Surrogate-model predictions

Ti2GaC (0001) (P63/mmc) deposited on YRh2 (110) (Fd-3m) was studied in ML-r²SCAN+rVV10, where its ideal work of separation (W_sep) equals 4.48 J m⁻².
Within ML-r²SCAN+rVV10, cadmium (10-11) (P63/mmc) deposited on tantalum dioxide (100) (P42/mnm) is found to have an ideal work of separation (W_sep) of 0.6 J m⁻².
tantalum (110) (Im-3m) deposited on strontium stannate (001) (Pnma) was studied in ML-r²SCAN+rVV10 (remark: this method failed a lab check: work of separation), where its ideal work of separation (W_sep) equals 4.17 J m⁻².
Within ML-r²SCAN+rVV10, nickel monoboride (111) (Cmcm) deposited on lithium telluride (111) (Fm-3m) (remark: this method failed a lab check: work of separation) is found to have an ideal work of separation (W_sep) of 0.65 J m⁻².
bismuth (01-15) (R-3m) deposited on erbium oxyselenide (0001) (P-3m1) was studied in ML-r²SCAN+rVV10 (remark: this method failed a lab check: work of separation), where its ideal work of separation (W_sep) equals 0.36 J m⁻².
TiTc (111) (Pm-3m) deposited on nickel monoaluminide (110) (Pm-3m) was studied in ML-r²SCAN+rVV10, where its ideal work of separation (W_sep) equals 3.63 J m⁻².
Within ML-r²SCAN+rVV10, copper (111)/lithium gallate (010) (remark: this method failed a lab check: a work of adhesion's change between two substrates) is found to have a separation work of 1.29 J m⁻².
platinum silicide (100) (Pnma) deposited on molybdenum ditelluride (0001) (P63/mmc) was studied in ML-r²SCAN+rVV10 (remark: this method failed a lab check: work of separation), where its ideal work of separation (W_sep) equals 0.63 J m⁻².
Within ML-r²SCAN+rVV10, Ti5Si4 (001) (P41212) deposited on barium zirconate (100) (Pm-3m) (remark: this method failed a lab check: work of separation) is found to have an ideal work of separation (W_sep) of 1.93 J m⁻².
platinum (110) (Fm-3m) deposited on CuAu3 (111) (Pm-3m) was studied in ML-r²SCAN+rVV10, where its ideal work of separation (W_sep) equals 3.14 J m⁻².
Within ML-r²SCAN+rVV10, praseodymium oxyiodide (001) (P4/nmm) deposited on silicon (100) (Fd-3m) is found to have an ideal work of separation (W_sep) of 0.36 J m⁻².
Within ML-r²SCAN+rVV10, LaMg2 (100) (Fd-3m) deposited on SmRh (110) (Pm-3m) is found to have an ideal work of separation (W_sep) of 2.14 J m⁻².
nickel monoaluminide (111) (Pm-3m) deposited on calcium magnesium nitride (0001) (P-3m1) was studied in ML-r²SCAN+rVV10 (remark: this method failed a lab check: work of separation), where its ideal work of separation (W_sep) equals 1.82 J m⁻².
Within ML-r²SCAN+rVV10, Pt6Si5 (001) (P21/m) deposited on indium monoselenide (0001) (P63/mmc) (remark: this method failed a lab check: work of separation) is found to have an ideal work of separation (W_sep) of 0.62 J m⁻².
LaNi2 (110) (Fd-3m) deposited on Hf3AlN (010) (Cmcm) was studied in ML-r²SCAN+rVV10, where its ideal work of separation (W_sep) equals 3.61 J m⁻².
yttrium sesquicarbide (110) (I-43d) deposited on actinium dihydride (111) (Fm-3m) was studied in ML-r²SCAN+rVV10, where its ideal work of separation (W_sep) equals 1.45 J m⁻².